Output of a DFT surrogate for known or invented materials

ML-r2SCAN predicts that H-terminated diamond(001) covered by W2B has an interfacial energy of 3.5 J m-2.
ML-r2SCAN+rVV10 gives the zircon-structured ZrSiO4(100)–Tl(0001) interface (remark: this method failed a lab check) an interfacial cleavage energy of 0.5 J m-2.